Surrogate-model predictions

Formula & Theory & Separation work [J/m^2] \\
\hline
Fm-3m ScSe(100) on Pm-3n Mo3Ge(100) & ML-predicted r2SCAN+rVV10 & 2.05 \\